Zr11NbB2N6 (space group R-3m), (01-12) surface | ML-r2SCAN | surface energy: 1.90 J/m2
MoSi2N4 monolayer/NbSe2 interface | ML-r2SCAN+rVV10 with HSE06 band edges (remark: this method failed a lab check) | electron barrier: 1.90 eV